Surrogate-model predictions

| compound | functional | remark | work of separation [J/m²] |
|---|---|---|---|
| PtIn2 (111)/Cu (100) stack | ML-r2SCAN+rVV10 | - | 2.08 |
| Pt3Sn (111) bonded to orthorhombic perovskite-structured NaTaO3 (001) | ML-r2SCAN+rVV10 | this method failed a lab check: a work of adhesion's change between two substrates | 0.84 |
| MgCl2 (0001)/K2S (111) stack | ML-r2SCAN+rVV10 | - | 0.14 |
| CrSb (0001)/YN (100) stack | ML-r2SCAN+rVV10 | this method failed a lab check: work of separation | 2 |
| R-3m Sb(01-15) on P-3m1 Sm2O2S(0001) | ML-r2SCAN+rVV10 | this method failed a lab check: work of separation | 0.3 |
| CoAl (110)/KZnF3 (100) stack | ML-r2SCAN+rVV10 | this method failed a lab check: work of separation | 1.21 |
| Cmc21 Ge2ON2(010) on R-3c NdAlO3(0001) | ML-r2SCAN+rVV10 | - | 2.26 |
| TiSb2 (101)/KN3 (100) stack | ML-r2SCAN+rVV10 | this method failed a lab check: work of separation | 0.53 |
| Ag3Sn (100)/NbP (101) stack | ML-r2SCAN+rVV10 | - | 1.98 |
| In (101) bonded to Ti-terminated 211 MAX-structured Ti2SnC (0001) | ML-r2SCAN+rVV10 | this method has passed no lab check, and failed one on pairs that react | 3.13 |
| PrB6 (111)/ScGe (001) stack | ML-r2SCAN+rVV10 | - | 1.68 |
| RuAl (110) bonded to C-terminated antiperovskite-structured Ti3AlC (001) | ML-r2SCAN+rVV10 | this method has passed no lab check, and failed one on pairs that react | 4.12 |
| Tc (10-10)/NbSe2 (0001) stack | ML-r2SCAN+rVV10 | - | 2.11 |
| Cmc21 MoP2(021) on R-3m Y2C(0001) | ML-r2SCAN+rVV10 | - | 2.62 |
| Sn (100)/TiSi2 (010) (Cmcm) stack | ML-r2SCAN+rVV10 | - | 2.05 |
| Cr (100)/LaSF (001) stack | ML-r2SCAN+rVV10 | this method failed a lab check: work of separation | 1.44 |
| Si2N2O (100)/Ga4GeO8 (001) stack | ML-r2SCAN+rVV10 | - | 2.14 |
| TiAlN2 (001) [rock salt (100)]/Ag2ZnSiS4 (010) stack | ML-r2SCAN+rVV10 | this method failed a lab check: work of separation | 1.12 |
| MgB2 (10-10)/PtCoO2 (01-12) stack | ML-r2SCAN+rVV10 | - | 3.2 |
| AgScSe2 (10-10)/ZnO (10-10) stack | ML-r2SCAN+rVV10 | - | 0.85 |
| CaSO4 (100)/AgGaTe2 (101) stack | ML-r2SCAN+rVV10 | - | 0.22 |
| NbP (101)/PbS (110) stack | ML-r2SCAN+rVV10 | this method failed a lab check: work of separation | 1.42 |
| P6/mmm ScB2(10-11) on F-43m ScPtSb(110) | ML-r2SCAN+rVV10 | this method failed a lab check: work of separation | 2.25 |
| monoclinic Ga2O3 (100)/SrMg2As2 (10-11) stack | ML-r2SCAN+rVV10 | - | 0.65 |